ML estimates for real and hypothetical materials:

[ML-r2SCAN+rVV10] a-Si₂₆.₃Al₉.₆Ca₁.₁O₅₂.₉N₁₀.₁ (remark: a learned potential made the glass): energy of formation = -2.7 eV/atom
[ML-r2SCAN+rVV10] a-SiC:H (39 at.% Si, 31 at.% C and 30 at.% H, density 2.251 g/cm³) (remark: a learned potential made the glass): energy of formation = 0.1 eV/atom
[ML-r2SCAN+rVV10] amorphous tin-germanium-silicon-sulfur (15 at.% Sn, 26 at.% Ge, 16 at.% Si and 43 at.% S) (remark: a learned potential made the glass): energy of formation = -0.3 eV/atom
[ML-r2SCAN+rVV10] amorphous antimony-tellurium (72 at.% Sb and 28 at.% Te) (remark: a learned potential made the glass): energy of formation = 0.1 eV/atom
[ML-r2SCAN+rVV10] a-Si₂₉.₂La₉.₂Al₁.₆O₃₁.₂N₂₈.₈ (remark: a learned potential made the glass): energy of formation = -2.2 eV/atom
[ML-r2SCAN+rVV10] a-Si₂₂.₄In₁₃.₁O₆₄.₅ (remark: a learned potential made the glass): energy of formation = -2.5 eV/atom
[ML-r2SCAN+rVV10] amorphous zirconium-silicon-carbon-hydrogen (8 at.% Zr, 6 at.% Si, 84 at.% C and 2 at.% H, density 3.173 g/cm³) (remark: a learned potential made the glass): energy of formation = 0.5 eV/atom
[ML-r2SCAN+rVV10] a-Al₂₁.₉Si₁₉.₅O₃₂.₂N₂₆.₄ (remark: a learned potential made the glass): energy of formation = -2.2 eV/atom
[ML-r2SCAN+rVV10] amorphous Si55Ca28B17 oxynitride with 76% N (remark: a learned potential made the glass): energy of formation = -1.6 eV/atom
[ML-r²SCAN] amorphous Co57Fe22Ba12B9 (remark: a learned potential made the glass): energy of formation = 0.1 eV/atom
[ML-r2SCAN+rVV10] a-Si₃₄.₂Ta₄.₇O₂₃.₂N₃₇.₉ (remark: a learned potential made the glass): energy of formation = -1.7 eV/atom
[ML-r2SCAN+rVV10] amorphous La31Sn4Se65 (remark: a learned potential made the glass): energy of formation = -1.6 eV/atom
[ML-r²SCAN] amorphous cobalt-tantalum-scandium alloy (68 at.% Co, 17 at.% Ta and 15 at.% Sc) (remark: a learned potential made the glass): energy of formation = 0.0 eV/atom
[ML-r2SCAN+rVV10] amorphous Ge25Sb17S58 (remark: a learned potential made the glass): energy of formation = -0.2 eV/atom
[ML-r²SCAN] amorphous Mo66N17Si11B6 (remark: a learned potential made the glass): energy of formation = -0.1 eV/atom
[ML-r²SCAN] amorphous W62P18Ni15Ta5 (remark: a learned potential made the glass): energy of formation = 0.1 eV/atom